* amorphous Ge34As25Se41: ML-DFT (r2SCAN) (remark: a learned potential made the glass) static dielectric constant 14.8
* TiAl(101) on HfN(110) (rock salt structure): ML-r2SCAN+rVV10 (remark: this method failed a lab check) work of separation 3.53 J m⁻²
* TiS2/monolayer SnS contact: ML-r2SCAN+rVV10 with HSE06 band edges (remark: this method failed a lab check) barrier height ΦBn 1.89 eV
* interface of Ba0.5Pb0.5Hf0.5Ti0.5O3 with SrZrxHf1−xO3 (x = 0.5) on a (001) AgTaO3 substrate: an ML model of a dielectric-dependent hybrid + SOC (remark: this method failed a lab check) conduction band discontinuity ΔEc (positive if higher in SrZr0.5Hf0.5O3) 1.54 eV
* orthorhombic Y3Al8Co8W(021) surface (Cmcm, no. 63): ML-DFT (r2SCAN) work function 3.86 eV
* monoclinic ErBiAgTe3(10-1) surface (P2_1/m, no. 11), from the bulk band edges: ML-r2SCAN+rVV10 (remark: 4f levels left out) ionisation energy 4.52 eV
* a-(La2O3)0.418(TiO2)0.355(SiO2)0.227: ML-DFT (r2SCAN) (remark: a learned potential made the glass) static dielectric constant 21.0
* Lu on amorphous ZrO2: ML-DFT (r2SCAN) (remark: a learned potential made the glass; this method failed a lab check) effective metal work function 3.60 eV
* orthorhombic YCuAu (Cmcm, no. 63), neutral gold vacancy (V_Au), Au-rich: ML-DFT (r2SCAN) formation energy E_f 1.93 eV
* Ca4Sc3Hf (P4/mmm): ML-DFT (r2SCAN) E_f 0.15 eV/atom
* SrMg6Sc3In3 (P-42m): ML-DFT (r2SCAN) predicted VBM–CBM gap 0.00 eV
* a-Zr10As39Se41S10: ML-DFT (r2SCAN) (remark: a learned potential made the glass) static dielectric constant 13.0
* monoclinic Ge2Se3 (P2_1/c, no. 14): ML-DFT (r2SCAN) average linear thermal expansion coefficient at 300 K 16.2 10⁻⁶/K
* a-(ZnO)0.38(GeO2)0.37(In2O3)0.087(WO3)0.163: ML-DFT (r2SCAN) (remark: a learned potential made the glass) static dielectric constant 11.4
* LaCr3O6 (C2/m), (21-1) surface, from the bulk band edges: ML-r2SCAN+U ionisation energy 5.41 eV
* orthorhombic Sn2Sb2O5 (Cmce, no. 64): ML-r2SCAN, quasi-harmonic to first order mean linear thermal expansion coefficient at 300 K from r2SCAN 14.9 10⁻⁶/K
* orthorhombic ordered Zn0.5Mg0.5Br2(021) surface (Cmcm, no. 63): ML-DFT (r2SCAN) specific surface energy 0.14 J m⁻²
* monoclinic Sr8PtP2(10-1) surface (C2/m, no. 12): ML-DFT (r2SCAN) specific surface energy 0.38 J m⁻²
* orthorhombic Na3BiSe3 (Pnma, no. 62): ML-hybrid DFT (HSE06) predicted VBM–CBM gap 2.50 eV
* Ta75Si25 metallic glass (at.%, 2.154 g/cc): ML-r2SCAN+rVV10 (remark: a learned potential made the glass) energy of formation -0.09 eV/atom
* interface of YLuO3 with KxNa1−xNbO3 (x = 0.5) on a (001) KTaO3 substrate: an ML model of a dielectric-dependent hybrid + SOC (remark: this method failed a lab check) valence band discontinuity ΔEv (positive if higher in YLuO3) 0.21 eV
* monoclinic Y6BiAs3P2 (C2/m, no. 12): ML-DFT (r2SCAN) plasma energy 1.88 eV
* amorphous Nb46Pb39Ta15 oxide: ML-r2SCAN with HSE06's shift (remark: a learned potential made the glass; this method failed a lab check) predicted Tauc gap 3.91 eV
* monoclinic Sn2O4Se (P2, no. 3): ML-r2SCAN+U+rVV10 bulk elastic modulus 71 GPa
* interface between Ir(111) and MgF2(110): ML-r2SCAN+rVV10 with HSE06 band edges barrier height ΦBn 3.59 eV
* a-La0.61Y0.39O0.6N0.6: ML-r2SCAN+rVV10 (remark: a learned potential made the glass) energy of formation -2.50 eV/atom
* Ni3Sr/amorphous HfSiO4 stack: ML-DFT (r2SCAN) (remark: a learned potential made the glass) unrelaxed work of separation 1.71 J m⁻²
* AlP(001) contacted by LaSn3: ML-r2SCAN with HSE06 band edges (remark: this method failed a lab check) barrier height ΦBn 0.50 eV
* orthorhombic ScCo3Cu9(015) surface (Immm, no. 71): ML-DFT (r2SCAN) r²SCAN ΔE_ads(H) -0.60 eV
* monoclinic C2H9YKN (P2_1/c, no. 14): ML-r2SCAN+rVV10 average electron effective mass 1.32 mₑ
* rhombohedral titanium disulfide (R-3m, no. 166), bromine dopant on a sulfur site (Br_S), in the growth that favours it most: ML-r2SCAN+rVV10 with HSE06 band edges (remark: further charges may be stable) midgap formation energy 0.35 eV
* a-(BaO)0.55(ZnO)0.24(HfO2)0.21: ML-r2SCAN+rVV10 (remark: a learned potential made the glass) energy of formation -2.92 eV/atom